Within ML-DFT (r2SCAN), MgAgGa (Cmcm) is found to have an imaginary part of the interband dielectric function at 0.75 eV of 49.6.
Cs4As3 (I-43d) was studied in ML-DFT (r2SCAN), where its imaginary part of the interband dielectric function at 0.75 eV equals 1.28.